Machine-learning estimates for known or invented materials

TaPO4·2H2O (P21/c)
functional: ML-r2SCAN+U
hole effective mass: 5.6 m₀

Pd5Ge2(11-2) (C2/c)
functional: ML-RPBE
H adsorption energy (RPBE): -0.30 eV

ZnRaMg4 (Pm)
functional: ML-r2SCAN+rVV10
shear modulus G: 15.4 GPa

PbPd2TiO5 (Pmma)
functional: ML-PBEsol+U
low-frequency dielectric constant: 34.2

CaNi2B (P6222)
functional: ML-r²SCAN
shear modulus G: 49 GPa

ZnBi(110) (P63/mmc)
functional: ML-RPBE
C adsorption energy (RPBE): 4.18 eV

GaN/In0.125Al0.125Ga0.75N on AlN(10−10)
functional: ML-HSE06 + SOC
remark: this method failed a lab check
barrier height for holes going from GaN to In0.125Al0.125Ga0.75N: -0.11 eV

Sr9Ca2Mn5N16 (Imm2)
functional: ML-r²SCAN
bulk modulus B: 83 GPa

C (P63/mmc), isolated Pd solute atom
functional: ML-r2SCAN+rVV10
solution energy relative to the elemental solute: 6.15 eV

amorphous Dy0.8Mg0.2O1.4 on Si
functional: ML-r2SCAN with hybrid band edges
remark: a learned potential made the glass; this method failed a lab check; 4f levels left out
conduction-edge offset (Dy0.8Mg0.2O1.4 relative to Si): 1.58 eV

WIr3/Ge(111) interface
functional: ML-r²SCAN
interface energy per unit area: 1.09 J m⁻²

BaMg2Se2 (Amm2)
functional: ML-r²SCAN
hole effective mass: 0.59 m₀

amorphous Si62Al27Ta11 oxide
functional: ML-r²SCAN
remark: a learned potential made the glass
estimated electronic gap counting tail states: 3.98 eV

MgMn2S4 (I41/amd), manganese on the magnesium site, at the defect's most favorable μ limit
functional: ML-r2SCAN+rVV10 with HSE06 band edges
remark: further charges may be stable
formation energy ΔE_f with the Fermi level at the center of the bandgap: -0.18 eV

Sr4PtBi2(001) (I-42d), from the bulk band edges
functional: ML-r²SCAN
ionization energy: 3.41 eV

RbAlGaAs3 (Cm)
functional: ML-r²SCAN
effective mass of electrons: 0.29 m₀